{"formula": "TaB7F16", "sg": "Immm", "case": "(100) surface", "xc": "ML-r2SCAN+U", "E_vac − E_VBM [eV]": 6.2}
{"formula": "Dy2Ni3Si5", "sg": "Ibam", "case": "(101) surface", "xc": "ML-RPBE", "carbon adsorption energy calculated with the RPBE functional [eV]": 2.5}
{"formula": "Fd-3m YNi2(100) on Cmcm Sr3Sn2O7(100)", "xc": "ML-r2SCAN+rVV10 with HSE06 band edges", "remark": "this method failed a lab check", "electron Schottky barrier [eV]": -0.2}
{"formula": "Ni7FeO8", "sg": "Fm-3m, #225", "xc": "ML-r2SCAN+U and HSE06", "static k value": 12}
{"formula": "Sc2SbS5", "sg": "C2/m, #12", "xc": "ML-r2SCAN+rVV10", "enthalpy of formation [eV atom⁻¹]": -1.4}
{"formula": "Li2MnF4", "sg": "Pmmn", "xc": "ML-r2SCAN+U", "elastic shear modulus [GPa]": 28}
{"formula": "ordered Rb0.5KLi0.5Mg3SnO6", "sg": "Cmcm, #63", "xc": "ML-hybrid DFT (HSE06)", "predicted band gap [eV]": 4.8}
{"formula": "Co4H", "sg": "Pm-3m, #221", "xc": "ML-DFT (r2SCAN)", "compression modulus [GPa]": 215}
{"formula": "CaMg2/SiGe(110) stack", "xc": "ML-r2SCAN with HSE06 band edges", "remark": "this method failed a lab check", "electron Schottky barrier [eV]": 0.6}
{"formula": "R-3m SrCN2(01-12)/P-4m2 CdZnTe2(100) [zincblende (110)] interface, lattice match 2", "xc": "ML-r2SCAN+rVV10 with HSE06 band edges", "VBM of SrCN2 relative to CdZnTe2 [eV]": -1.3}
{"formula": "Ba4Y3F17", "sg": "P1, #1", "xc": "ML-DFT (r2SCAN)", "effective mass of holes [mₑ]": 19}
{"formula": "W15Ru48Al", "sg": "Fmm2, #42", "xc": "ML-DFT (r2SCAN)", "resistivity ρ at 300 K [uOhm cm]": 43}
{"formula": "melt-quenched amorphous SiO2-doped WO3 (23 mol% SiO2)", "xc": "ML-r2SCAN+rVV10", "remark": "a learned potential made the glass", "formation energy [eV atom⁻¹]": -2.3}
{"formula": "TaPd2/GaAs(110) stack", "xc": "ML-r2SCAN with HSE06 band edges", "remark": "this method failed a lab check", "electron Schottky barrier [eV]": 0.6}
{"formula": "melt-quenched amorphous Lu2O3-Y2O3-La2O3 (34 mol% Y2O3 and 13 mol% La2O3, balance Lu2O3)", "xc": "ML-r2SCAN+rVV10", "remark": "a learned potential made the glass", "formation energy [eV atom⁻¹]": -3.7}
{"formula": "AgAsO3", "sg": "P21, #4", "xc": "ML-DFT (r2SCAN)", "high-frequency dielectric constant": 3.6}